ML-DFT (r2SCAN) predicts that Cd2Fe4Sb4S7O9 in P1 has an estimated band-gap energy of 0.37 eV. ML-r2SCAN+rVV10 gives Fm-3m SrTe(100) on Pnma LaScO3(001) (remark: this method failed a lab check) a work of separation of 0.72 J m-2. ML-hybrid DFT (HSE06) predicts that a Ge substitutional on vanadium (Ge$_{\mathrm{V}}$) in VLuO$_4$ in I4$_1$/amd, no. 141 (remark: further charges may be stable) has an E(0/-) - E$_{VBM}$ of 0.92 eV. ML-r2SCAN+rVV10 predicts that amorphous AlSiON (22.4 at.% Al, 16.2 at.% Si, 52.2 at.% O and 9.2 at.% N) (remark: a learned potential made the glass) has a mass density ρ$_m$ of 2.86 g cm⁻³. ML-DFT (r2SCAN) predicts that amorphous SiAlScON (25.3 at.% Si, 8.7 at.% Al, 3.8 at.% Sc, 48.6 at.% O and 13.7 at.% N) (remark: a learned potential made the glass) has an estimated gap with tail states of 3.36 eV. ML-DFT (r2SCAN) gives amorphous tin zinc aluminum oxide (Zn/(Sn+Zn+Al) = 0.28, Al/(Sn+Zn+Al) = 0.05) (remark: a learned potential made the glass) a static relative permittivity ε$_r$ of 14.4. ML-hybrid DFT (HSE06) gives a F substitutional on S (F$_{\mathrm{S}}$) in As$_2$Se$_2$S in P-1, no. 2 (remark: further charges may be stable) an E(+/0) - E$_{VBM}$ of 0.80 eV. ML-r2SCAN+rVV10 predicts that the (0001) surface of Ga2VSe4 in P-3m1 has a surface formation energy of 0.12 J m-2. ML-hybrid DFT (HSE06) predicts that MgY$_2$GeO$_6$ in R-3, no. 148 has an estimated band-gap energy of 6.50 eV. ML-r2SCAN+rVV10 gives SnSrS$_2$ in Pmn2$_1$, no. 31 a conduction-band effective mass of 0.30 m_e. ML-DFT (r2SCAN) predicts that a neutral B vacancy in Hf2B3 in Cmcm (B-rich) has a formation energy E$_f$ of 2.53 eV. ML-r2SCAN with HSE06 band edges gives a ZrRuSi contact on O-terminated diamond(001) (remark: this method failed a lab check) an n-type barrier height of 3.58 eV. ML-r2SCAN+rVV10 gives amorphous Se43Te57 (remark: a learned potential made the glass) a mass density ρ$_m$ of 5.27 g cm⁻³. ML-r2SCAN0 predicts that LuTeO$_4$ in P-1, no. 2 (remark: without LO-TO splitting) has a highest phonon wavenumber at q = 0 (without LO–TO splitting) of 803 cm^-1. ML-r2SCAN+rVV10 gives amorphous silicon strontium oxide (Sr/(Si+Sr) = 0.1) (remark: a learned potential made the glass) a mass density ρ$_m$ of 2.49 g cm⁻³. ML-DFT (r2SCAN) predicts that the (31-2) surface of Zr2Cr2Cu2Bi2S11 in Cm (from the bulk band edges) has an IP of 5.34 eV. ML-r2SCAN+rVV10 gives scandium trialuminide (111) bonded to lanthanum scandate (010) (remark: this method failed a lab check) a work of separation of 1.55 J m-2. ML-r2SCAN+rVV10 predicts that MgLiN in P-1, no. 2 has a K$_0$ of 90 GPa. ML-DFT (r2SCAN) predicts that Mn$_5$Fe$_3$Co$_2$B$_{20}$Mo$_{10}$ in C2/m, no. 12 has an estimated band-gap energy of 0.00 eV. ML-DFT (r2SCAN) gives the amorphous alumina–AlOs interface, with 4.5 interfacial O atoms per nm² (remark: a learned potential made the glass) an unrelaxed W$_{sep}$ of 2.62 J m-2. ML-DFT (r2SCAN) gives the amorphous hafnium silicate–AlAu interface (remark: a learned potential made the glass) an unrelaxed W$_{sep}$ of 1.12 J m-2. ML-DFT (r2SCAN) gives Bi$_3$Zr$_4$ in I-43d, no. 220 a formation energy from the elements of -0.42 eV atom⁻¹. ML-DFT (r2SCAN) predicts that the amorphous SiO$_2$/HfO$_2$ interface modified by a layer of rubidium oxide (remark: a learned potential made the glass; this method failed a lab check; the HfO2 is largely crystalline) has a shift in threshold voltage of -2.192 V. ML-RPBE gives EuGe2-type SrGe$_2$ (10-12) a RPBE ΔE$_{ads}$(*H) of -0.18 eV.